Machine-learning estimates, not calculations

With ML-predicted r2SCAN+rVV10, we obtain for YPd3(111) (Pm-3m) deposited on ZnGa2O4(111) (Fd-3m) (remark: this method failed a lab check: work of separation) a work per unit area to separate the interface into two free surfaces of 3 J/m^2. Calculations on Pnma SrZrO3(001) on Fm-3m NaCl(100) with ML-predicted r2SCAN+rVV10 yield a work per unit area to separate the interface into two free surfaces of 0.5 J/m^2. Calculations on Ta(100) (Im-3m) deposited on AuZn(110) (Pm-3m) with ML-predicted r2SCAN+rVV10 yield a work per unit area to separate the interface into two free surfaces of 3.5 J/m^2. Calculations on SrHg(110) (Pm-3m) deposited on ThRh3(111) (Pm-3m) with ML-predicted r2SCAN+rVV10 yield a work per unit area to separate the interface into two free surfaces of 2.2 J/m^2. Calculations on Cu2GeTe3(121) (Imm2) deposited on Pt3Si(110) (C2/m) with ML-predicted r2SCAN+rVV10 yield a work per unit area to separate the interface into two free surfaces of 1.8 J/m^2. Calculations on Zr(10-11) (P63/mmc) deposited on Tc(10-10) (P63/mmc) with ML-predicted r2SCAN+rVV10 yield a work per unit area to separate the interface into two free surfaces of 4.8 J/m^2. With ML-predicted r2SCAN+rVV10, we obtain for P4/mmm TiAl(001) on P6322 BaAl2O4(0001) (remark: this method failed a lab check: work of separation) a work per unit area to separate the interface into two free surfaces of 2.1 J/m^2. Calculations on Hf(10-11) (P63/mmc) deposited on Mg(10-10) (P63/mmc) with ML-predicted r2SCAN+rVV10 yield a work per unit area to separate the interface into two free surfaces of 2.4 J/m^2. Calculations on V3Si(100) (Pm-3n) deposited on YN(100) (Fm-3m) with ML-predicted r2SCAN+rVV10 (remark: this method failed a lab check: work of separation) yield a work per unit area to separate the interface into two free surfaces of 2.4 J/m^2. Calculations on I-42d AgAlTe2(101) on I41/amd YPO4(100) with ML-predicted r2SCAN+rVV10 yield a work per unit area to separate the interface into two free surfaces of 0.5 J/m^2. With ML-predicted r2SCAN+rVV10, we obtain for Ti6Ge5(011) (Ibam) deposited on Gd2BiO2(103) (I4/mmm) a work per unit area to separate the interface into two free surfaces of 2.2 J/m^2. With ML-predicted r2SCAN+rVV10, we obtain for I-43d Cu15Si4(110) on Cmcm BaPd(010) a work per unit area to separate the interface into two free surfaces of 1.9 J/m^2.